Compound & Space group & System & Theory & Remark & Result \\
\hline
scandium zirconium nitride Sc$_{5}$ZrN$_{4}$ & Fm$\bar{3}$m & - & ML-r2SCAN+rVV10 & - & shear modulus 101 GPa \\
FeAs$_{2}$(101) (Pnnm)/Pd$_{7}$Se$_{4}$(010) (P2$_{1}$2$_{1}$2) interface & - & - & ML-r2SCAN+rVV10 & this method failed a lab check & work of separation 2.32 J/m² \\
calcium mercury manganese chloride CaHgMnCl$_{6}$ & P$\bar{3}$1c & (10$\bar{1}$2) surface plane, from the bulk band edges & ML-HSE06 & - & ionization potential 7.78 eV \\
F-43m ZnS(111)A on I-42d CuAlTe2(110) & - & - & ML-r2SCAN+rVV10 with HSE06 band edges & - & valence offset (film less substrate) -1.54 eV \\
rubidium lithium neptunium sulfide RbLiNp$_{2}$S$_{4}$ & Cmcm & - & ML-r2SCAN+rVV10 & - & hole mass 1.61 m_e \\
a-Ga$_{31}$Ge$_{12}$Te$_{57}$ & - & - & ML-r2SCAN+rVV10 & a learned potential made the glass & Young's modulus 29.6 GPa \\
dipotassium disilicate (K$_{2}$Si$_{2}$O$_{5}$) & P31m & - & ML-r2SCAN+rVV10 & - & shear modulus 27.3 GPa \\
Ce(111) deposited on Si$_{2}$N$_{2}$O(010) (sinoite structure) & - & - & ML-r2SCAN+rVV10 & this method failed a lab check & work of separation 2.87 J/m² \\
Hf$_{3}$CuGe$_{2}$Se & Cmcm & - & ML-r2SCAN+rVV10 & - & formation energy -0.82 eV per atom \\
Mg4SmZn8 & I4/mmm, tetragonal & - & ML-r2SCAN & - & plasma frequency 4.87 eV \\
Y2C on diamond(001) & - & - & ML-r2SCAN with HSE06 band edges & this method failed a lab check & electron barrier 4.22 eV \\
Co$_{57}$B$_{34}$W$_{9}$ metallic glass & - & - & ML-r2SCAN & a learned potential made the glass; the modulus is about 15% above a fully relaxed glass's & Young's modulus 225 GPa \\
calcium palladium oxide CaPd$_{3}$O$_{4}$ & Pm$\bar{3}$n & single Pd ↔ Ca site swap, charge: 0 & ML-r2SCAN & - & energy to exchange two nearby atoms 3.59 eV \\
Rh in contact with AlGaAs$_{2}$(110) & - & - & ML-r2SCAN & - & interface energy -0.30 J/m² \\
Cu$_{4}$O(SeO$_{3}$)$_{3}$ & Cmce & - & ML-r2SCAN & - & hole mass 10.4 m_e \\
Y4Si2O7S3 & I41/amd & In on Y's site & ML-r2SCAN with HSE06 band edges & further charges may be stable & transition level above valence band (0/-1) 2.04 eV \\